Rb2Cs4TeSe2(131) surface in P-1
functional: ML-r2SCAN+rVV10
ionization energy: 2.82 eV

Al8Mg8YSr2FrN16(001) surface in I4/m
functional: ML-DFT-r2SCAN
ionization energy: 2.51 eV

AgMgF5 in P-1, (1-10) surface
functional: ML-DFT-r2SCAN
ionization energy: 9.15 eV

magnesium metagermanate (MgGeO3) in Cc, (010) facet
functional: ML-DFT-r2SCAN
ionization energy: 7.19 eV

MoVScO7(10-1) surface in P-1
functional: ML-r2SCAN+U
ionization energy: 8.12 eV

Ba2O5Se(112) surface in I4/mcm
functional: ML-DFT-r2SCAN
ionization energy: 4.04 eV

IrKS2(0001) surface in R-3m
functional: ML-r2SCAN+rVV10
ionization energy: 1.38 eV

K2NaGdH6 in Fm-3m, (331) surface
functional: ML-DFT-r2SCAN
ionization energy: 4.41 eV

GeAsS in P-1, (001) surface
functional: ML-r2SCAN+D4
ionization energy: 5.58 eV

Pt3NiS4(110) surface in P42/m
functional: ML-r2SCAN+rVV10
ionization energy: 5.62 eV

CrRb5S4(001) surface in C2/m
functional: ML-DFT-r2SCAN
ionization energy: 1.83 eV

PtGdO3(121) surface in Pnma
functional: ML-DFT-r2SCAN
ionization energy: 5.28 eV

Sn4AsP3(0001) surface in R-3
functional: ML-r2SCAN+rVV10
ionization energy: 4.97 eV

Ni7Fe7Li10NaF46(1-10) surface in P-1
functional: ML-DFT-r2SCAN
ionization energy: 6.72 eV

AlScGeO(10-10) surface in P63mc
functional: ML-DFT-r2SCAN
ionization energy: 4.02 eV

PSeS(11-2) surface in C2/m
functional: ML-r2SCAN+rVV10
ionization energy: 5.31 eV